| Formula | Symmetry | Method | Result |
|---|---|---|---|
| Ru2GeSi | P4/mmm | ML-r2SCAN | single-crystal elastic constant C66 74 GPa |
| Ba₂Au₃Mg₆ | #189 | ML-r2SCAN | ε2 at 3 eV excluding the intraband (Drude) term 4.6 |